ML estimates for materials that may not exist.

Q: What does ML-r2SCAN+rVV10 give for Pm-3m FeNi3(110) on Pm-3m LaB6(111) (remark: this method failed a lab check)?
A: The interfacial work of separation is 2.94 J/m2.

Q: What does ML-r2SCAN+rVV10 give for a tetragonal Zr2Si (101)/tetragonal Nb5Te4 (100) stack (remark: this method failed a lab check)?
A: The interfacial work of separation is 1.38 J/m2.

Task: estimate the ML-r2SCAN+rVV10 result for a tetragonal TiAl3 (112)/cubic GaAs (110) stack (remark: this method failed a lab check).
Answer: interfacial work of separation 1.51 J/m2

Task: estimate the ML-r2SCAN+rVV10 result for I4/mcm Ta5Si3(101) on I41/amd HfSiO4(100) (remark: this method failed a lab check).
Answer: interfacial work of separation 1.64 J/m2

Task: estimate the ML-r2SCAN+rVV10 result for a cubic Ta (111)/monoclinic GdTaO4 (001) stack (remark: this method failed a lab check).
Answer: interfacial work of separation 2.03 J/m2

Q: What does ML-r2SCAN+rVV10 give for a cubic ZrOS (110)/tetragonal Ca4Bi2O (001) stack (remark: this method failed a lab check)?
A: The interfacial work of separation is 0.77 J/m2.

Q: What does ML-r2SCAN+rVV10 give for a cubic LaB6 (111)/trigonal HfS2 (0001) stack (remark: this method failed a lab check)?
A: The interfacial work of separation is 0.47 J/m2.

Task: estimate the ML-r2SCAN+rVV10 result for a hexagonal NiAs (10-10)/monoclinic TaSb2 (001) stack, lattice match 4 (remark: this method failed a lab check).
Answer: interfacial work of separation 2.34 J/m2

Task: estimate the ML-r2SCAN+rVV10 result for a cubic CaF2 (111)/cubic Cu (100) stack (remark: this method failed a lab check).
Answer: interfacial work of separation 0.61 J/m2

Q: What does ML-r2SCAN+rVV10 give for a tetragonal TiAl (101)/cubic ScAuSn (110) stack (remark: this method failed a lab check)?
A: The interfacial work of separation is 2.70 J/m2.

Task: estimate the ML-r2SCAN+rVV10 result for I4mm Pb2ZrTiO6(110) [perovskite (100)] on Fm-3m ScB12(100) (remark: this method failed a lab check).
Answer: interfacial work of separation 2.66 J/m2

Task: estimate the ML-r2SCAN+rVV10 result for an orthorhombic MgTe2O5 (110)/tetragonal GeO2 (100) stack (remark: this method failed a lab check).
Answer: interfacial work of separation 0.73 J/m2

Q: What does ML-r2SCAN+rVV10 give for a cubic RbF (100)/trigonal PtSe2 (0001) stack (remark: this method failed a lab check)?
A: The interfacial work of separation is 0.26 J/m2.

Q: What does ML-r2SCAN+rVV10 give for C2/m In2Si2O7(010) on Fm-3m SrTe(100) (remark: this method failed a lab check)?
A: The interfacial work of separation is 1.25 J/m2.

Q: What does ML-r2SCAN+rVV10 give for I4/mmm WSi2(001) on Fd-3m ZrMo2(100) (remark: this method failed a lab check)?
A: The interfacial work of separation is 5.11 J/m2.

Q: What does ML-r2SCAN+rVV10 give for P63/mmc MnTe(0001) on P63/mmc CuAlO2(10-10) (remark: this method failed a lab check)?
A: The interfacial work of separation is 0.34 J/m2.

Task: estimate the ML-r2SCAN+rVV10 result for a cubic KI (100)/cubic K2Pt (111) stack (remark: this method failed a lab check).
Answer: interfacial work of separation 0.23 J/m2

Task: estimate the ML-r2SCAN+rVV10 result for a tetragonal Cu2ZnGeS4 (001)/orthorhombic HfSi (110) stack (remark: this method failed a lab check).
Answer: interfacial work of separation 1.69 J/m2

Task: estimate the ML-r2SCAN+rVV10 result for P4/nmm ZrSiSe(001) on P-3m1 La2O2Se(0001), fit 2 (remark: this method failed a lab check).
Answer: interfacial work of separation 0.43 J/m2

Q: What does ML-r2SCAN+rVV10 give for a tetragonal CsN3 (112)/cubic Ge (110) stack, lattice match 2 (remark: this method failed a lab check)?
A: The interfacial work of separation is 0.48 J/m2.

Q: What does ML-r2SCAN+rVV10 give for an orthorhombic AuSn4 (110)/orthorhombic LaScO3 (100) stack (remark: this method failed a lab check)?
A: The interfacial work of separation is 0.80 J/m2.

Task: estimate the ML-r2SCAN+rVV10 result for an orthorhombic PtGe (101)/cubic Cs2TeCl6 (111) stack (remark: this method failed a lab check).
Answer: interfacial work of separation 0.35 J/m2

Q: What does ML-r2SCAN+rVV10 give for a cubic NaCl (110)/rhombohedral TlBiTe2 (10-14) stack (remark: this method failed a lab check)?
A: The interfacial work of separation is 0.33 J/m2.

Q: What does ML-r2SCAN+rVV10 give for a cubic NaCl (100)/hexagonal BaAgSb (11-20) stack (remark: this method failed a lab check)?
A: The interfacial work of separation is 0.36 J/m2.

Task: estimate the ML-r2SCAN+rVV10 result for a tetragonal YB4 (001)/orthorhombic V2C (010) stack (remark: this method failed a lab check).
Answer: interfacial work of separation 4.81 J/m2

Q: What does ML-r2SCAN+rVV10 give for Im-3m Cr(110) on R-3m TlBiTe2(0001) (remark: this method failed a lab check)?
A: The interfacial work of separation is 1.53 J/m2.

Q: What does ML-r2SCAN+rVV10 give for a trigonal CaI2 (0001)/orthorhombic Si2CN4 (100) stack (remark: this method failed a lab check)?
A: The interfacial work of separation is 0.18 J/m2.

Q: What does ML-r2SCAN+rVV10 give for a hexagonal TiSe (10-10)/trigonal Sb2Te (0001) stack (remark: this method failed a lab check)?
A: The interfacial work of separation is 0.46 J/m2.

Q: What does ML-r2SCAN+rVV10 give for a cubic Na (100)/cubic MnO (100) stack (remark: this method failed a lab check)?
A: The interfacial work of separation is 0.49 J/m2.

Task: estimate the ML-r2SCAN+rVV10 result for I4/mmm Th2N2Te(101) on R-3m Cs2O(10-14), fit 2 (remark: this method failed a lab check).
Answer: interfacial work of separation 1.09 J/m2

Q: What does ML-r2SCAN+rVV10 give for an orthorhombic Y3Ge4 (001)/rhombohedral B6P (0001) stack, lattice match 2 (remark: this method failed a lab check)?
A: The interfacial work of separation is 2.81 J/m2.

Q: What does ML-r2SCAN+rVV10 give for a cubic RbCl (110)/cubic CdTe (110) stack (remark: this method failed a lab check)?
A: The interfacial work of separation is 0.32 J/m2.